Estimates for ideal, clean interfaces

I-42d ZnSnP2(100) on Pm-3m KMgH3(100) was studied in ML-estimated r2SCAN+rVV10, where its ideal work of separation equals 1 J/m².
Within ML-estimated r2SCAN+rVV10, a film of cubic Au (110) on orthorhombic CaAg (111) is found to have an ideal work of separation of 2.43 J/m².
Within ML-estimated r2SCAN+rVV10, a film of rhombohedral RbSmS2 (0001) on tetragonal PbF4 (001) is found to have an ideal work of separation of 0.92 J/m².
Within ML-estimated r2SCAN+rVV10, a film of cubic LaPd3 (100) on monoclinic Ni5Ge3 (100) is found to have an ideal work of separation of 3.27 J/m².
Within ML-estimated r2SCAN+rVV10, a film of cubic Ni (110) on orthorhombic ZnSiN2 (010) (remark: this method failed a lab check: work of separation) is found to have an ideal work of separation of 2.51 J/m².
Within ML-estimated r2SCAN+rVV10, a film of monoclinic Pt6Si5 (001) on monoclinic Ir4Si5 (10-1) is found to have an ideal work of separation of 3.12 J/m².
a film of tetragonal CsAgO (110) on tetragonal CuBSe2 (101) was studied in ML-estimated r2SCAN+rVV10, where its ideal work of separation equals 0.68 J/m².
Within ML-estimated r2SCAN+rVV10, R3m GeTe(11-20) on Fdd2 Au2O3(010) is found to have an ideal work of separation of 1.75 J/m².
a film of cubic FeRh (100) on tetragonal ZnGa2Te4 (100) was studied in ML-estimated r2SCAN+rVV10 (remark: this method failed a lab check: work of separation), where its ideal work of separation equals 1.48 J/m².
a film of tetragonal Zr3Ge (100) on tetragonal Zr3Te (100) was studied in ML-estimated r2SCAN+rVV10, where its ideal work of separation equals 3.34 J/m².
a film of cubic Pd (100) on cubic Co2MnSi (111) was studied in ML-estimated r2SCAN+rVV10, where its ideal work of separation equals 4.36 J/m².
P-3m1 PdTe2(0001) on Pm-3m TmAu(110) was studied in ML-estimated r2SCAN+rVV10, where its ideal work of separation equals 1.98 J/m².
Fm-3m Ca(111) on Pnma GdAlO3(110) was studied in ML-estimated r2SCAN+rVV10 (remark: this method failed a lab check: work of separation), where its ideal work of separation equals 1.35 J/m².
a film of tetragonal CuAu (101) on cubic Au (110) was studied in ML-estimated r2SCAN+rVV10, where its ideal work of separation equals 2.41 J/m².
Within ML-estimated r2SCAN+rVV10, C2/m CoGe(100) on C2/m Hf2Te(100) is found to have an ideal work of separation of 2.49 J/m².
Within ML-estimated r2SCAN+rVV10, a film of orthorhombic YSi (001) on cubic RuAl (110) is found to have an ideal work of separation of 3.03 J/m².